Approximate values: calculated results with some random noise added.

Approximate r2SCAN meta-GGA predicts the peak energy of the highest guest-atom jump for the magnesium–vacancy pair moving on the silver sublattice in fcc metallic silver (Fm$\bar{3}$m, no. 225) to be 0.11 eV.
The peak energy of the highest guest-atom jump that approximate r2SCAN meta-GGA assigns to the platinum–vacancy pair moving on the nickel sublattice in fluorite-type nickel disilicide (Fm$\bar{3}$m, no. 225) (remark: In r2SCAN the search met a form with two or more host atoms on other elements' sites, 3.0 eV under the path's top; The r2SCAN search in 96 sites also met a path whose top is at only about 2.9 eV) is 4.0 eV.
Modelling Si migration by the vacancy mechanism in ZnSe (F-43m, zinc-blende, on Zn's site, paired with a vacancy of Zn, charge 0) with approximate r2SCAN meta-GGA, one finds that the peak energy of the highest guest-atom jump is 2.25 eV.
Our approximate r2SCAN meta-GGA estimate of the peak energy of the highest guest-atom jump for the tin–vacancy pair moving on the gallium sublattice in wurtzite gallium mononitride (P6$_{3}$mc, no. 186, 2- charge state) is 1.11 eV.
Property: peak energy of the highest guest-atom jump; system: the tin–vacancy pair moving on the molybdenum sublattice in bcc molybdenum (Im$\bar{3}$m, no. 229); approximate r2SCAN meta-GGA value: about 0.39 eV.
Q: What is the approximate r2SCAN meta-GGA peak energy of the highest guest-atom jump for the palladium–vacancy pair moving on the platinum sublattice in fcc platinum (Fm$\bar{3}$m, no. 225)? A: 1.07 eV.
We consider the tin–vacancy pair moving on the titanium sublattice in anatase titanium(IV) oxide (I4$_{1}$/amd, no. 141, 4- charge state) (remark: The r2SCAN search in 96 sites also met a path whose top is at only about 2.1 eV), for which the approximate r2SCAN meta-GGA peak energy of the highest guest-atom jump is 2.14 eV.
The predicted peak energy of the highest guest-atom jump for Ga migration by the vacancy mechanism in La2O3 (P-3m1, hexagonal, on La's site, paired with a vacancy of La, charge -3), using approximate HSE06 hybrid DFT, is 0.7 eV.
The table lists the approximate r2SCAN meta-GGA peak energy of the highest guest-atom jump for the platinum–vacancy pair moving on the titanium sublattice in C54 titanium disilicide (Fddd, no. 70) as about 2.6 eV.
In the approximate r2SCAN meta-GGA description of the germanium–vacancy pair moving on the nickel sublattice in orthorhombic nickel monosilicide (Pnma, no. 62), the peak energy of the highest guest-atom jump is about 2.00 eV.
The approximate r2SCAN meta-GGA prediction for the peak energy of the highest guest-atom jump of the zinc–vacancy pair moving on the boron sublattice in zinc-blende boron monoarsenide (F$\bar{4}$3m, no. 216, 4- charge state) (remark: The guest and the vacancy have formal charges of one sign, so they may repel, and be kept together only by the definition; In r2SCAN a form with the empty site further from the guest, or the host further rearranged, lies up to 0.2 eV below the lowest compact form; The r2SCAN search in 216 sites also met a path whose top is at only about 3.1 eV) is about 1.01 eV.
We report the approximate r2SCAN meta-GGA peak energy of the highest guest-atom jump for S migration by the vacancy mechanism in AlAs (F-43m, zinc-blende, on As's site, paired with a vacancy of As, charge +2) (remark: The guest and the vacancy have formal charges of one sign, so they may repel, and be kept together only by the definition) as about 2.08 eV.
Based on approximate r2SCAN meta-GGA, the peak energy of the highest guest-atom jump for the tellurium–vacancy pair moving on the silicon sublattice in 4H-carborundum (P6$_{3}$mc, no. 186, 2- charge state) is estimated at 2.2 eV.
Turning to the copper–vacancy pair moving on the rhodium sublattice in fcc elemental rhodium (Fm$\bar{3}$m, no. 225), the approximate r2SCAN meta-GGA peak energy of the highest guest-atom jump amounts to 1.36 eV.
According to approximate r2SCAN meta-GGA, the peak energy of the highest guest-atom jump for the zirconium–vacancy pair moving on the platinum sublattice in fcc platinum (Fm$\bar{3}$m, no. 225) equals 1.50 eV.
Evaluating the peak energy of the highest guest-atom jump for the sulfur–vacancy pair moving on the oxygen sublattice in rutile titanium(IV) oxide (P4$_{2}$/mnm, no. 136, 2+ charge state) with approximate HSE06 hybrid DFT gives 0.07 eV.
